Estimated by a model fitted to DFT

Q: What does ML-estimated HSE06 give for Al on Si's site next to Mg on Hf's site in hafnon, HfSiO4 (remark: shallow levels aren't counted)?
A: The (-1/-2) level measured from the valence band maximum is 1.43 eV.

Task: estimate the estimated HSE06 result for a C_Hf substitution beside As at an O site in HfO2 in Pca21 (remark: shallow levels aren't counted).
Answer: location of ε(-1/-3) above the valence band edge 4.66 eV

Q: What does ML-estimated HSE06 give for the Au-on-Si substitution as a nearest neighbour of substitutional Al on the Si site in diamond cubic Si in Fd-3m (remark: shallow levels aren't counted)?
A: The -1/-2 charge-state transition energy above the VBM is 1.09 eV.

Q: What does estimated r2SCAN give for vacancy-assisted Sr on Zn sites (with V_Zn) [-2] in ZnTe (zinc-blende)?
A: The activation energy for migration is 1.68 eV.

Q: What does estimated HSE06 give for the C_O-K_i complex in HfZrO4 in Pc (an ordered alloy) (remark: shallow levels aren't counted)?
A: The +3/+1 ionization level above the VBM is 2.83 eV.

Q: What does estimated HSE06 give for P_O–V_O pair, q = -1 in rock-salt MgO?
A: The migration barrier is 5.07 eV.

Q: What does ML-predicted HSE06 give for Li on the In sublattice adjacent to Ni at a site normally held by In in bixbyite In2O3?
A: The fixed-charge binding energy (q = 0) is 1.09 eV.

Task: estimate the ML-estimated HSE06 result for the Br_S-V_W complex in tungstenite (WS2) in P63/mmc (remark: shallow levels aren't counted).
Answer: thermodynamic -1/-2 level above the valence band 0.99 eV

Task: estimate the ML-HSE06 result for C on the As site paired with a N interstitial in zinc-blende GaAs (remark: shallow levels aren't counted).
Answer: ε(-1/-2) referenced to the valence band edge 1.18 eV

Task: estimate the ML-predicted HSE06 result for the C-on-Ge substitution in the first coordination shell of Y substituting for Ge in alpha-quartz GeO2 in P3121.
Answer: binding energy (Fermi level at the host's own trapped hole's level) 0.77 eV

Q: What does ML-HSE06 give for Na occupying one Zn site as a nearest neighbour of the Sr-on-Zn substitution in wurtzite ZnO in P63mc?
A: The binding energy (attraction positive) for Na_Zn(-1) + Sr_Zn(0) → Na_Zn–Sr_Zn(-1) is -0.04 eV.

Q: What does ML-estimated HSE06 give for the 1NN complex of a single Cl atom replacing S with interstitial Mn in 2H-MoS2 in P63/mmc (remark: shallow levels aren't counted)?
A: The +1/0 thermodynamic level (from VBM) is 1.05 eV.

Q: What does ML-predicted r2SCAN give for vanadium migration by the vacancy mechanism in SiC in P63mc (4H, on C's site, paired with a vacancy of C, charge +1)?
A: The migration barrier is 5.1 eV.

Q: What does ML-estimated HSE06 give for interstitial Cu beside Mg substituting for In in zinc-blende InP in F-43m?
A: The neutral-state association energy is 1.83 eV.

Q: What does ML-estimated HSE06 give for a complex of aluminum substituting for zirconium and carbon substituting for zirconium in baddeleyite (ZrO2)?
A: The pair binding energy (Al_Zr(-1) + C_Zr(0) → Al_Zr–C_Zr(-1)) is 0.72 eV.

Q: What does ML-predicted HSE06 give for a complex of substitutional Mo on the Ga sublattice and Sc substituting for Ga in wurtzite GaN (remark: shallow levels aren't counted)?
A: The depth of the +2/+1 level below the CBM is 1.67 eV.

Task: estimate the ML-estimated HSE06 result for Zr substituting for Y paired with one K atom in an interstitial position at nearest-neighbour distance in bixbyite Y2O3 (remark: shallow levels aren't counted).
Answer: energy of the +2/+1 transition below the conduction band bottom 0.85 eV

Task: estimate the estimated HSE06 result for the F_N-P_N complex in cubic BN (remark: shallow levels aren't counted).
Answer: thermodynamic +1/0 level above the valence band 3.6 eV

Task: estimate the ML-HSE06 result for C on O's site next to Sn on La's site in hexagonal La2O3 (remark: shallow levels aren't counted).
Answer: transition level above valence band (+7/+5) 1.92 eV

Task: estimate the ML-HSE06 result for a complex of Na substituting for Ge and a single In atom replacing Ge at nearest-neighbour separation in Ge-I.
Answer: neutral binding energy 1.12 eV

Q: What does ML-HSE06 give for C on the O sublattice paired with substitutional Sb on the Al site at nearest-neighbour distance in α-Al2O3?
A: The binding energy associated with C_O(-2) + Sb_Al(0) → C_O–Sb_Al(-2) is 1.62 eV.

Q: What does estimated r2SCAN give for bromine hopping via vacancies in TiO2 in P42/mnm (rutile, on O's site, paired with a vacancy of O, charge +3)?
A: The energy barrier for diffusion (excluding formation) is 1.74 eV.

Task: estimate the ML-predicted HSE06 result for Ge on Zn's site next to Ge on Zn's site in zinc-blende ZnS in F-43m (remark: shallow levels aren't counted).
Answer: energy of the +2/0 transition above the valence band top 1.79 eV

Q: What does estimated HSE06 give for the B interstitial in the -2 charge state in C (diamond-cubic)?
A: The long-range migration barrier is 2.77 eV.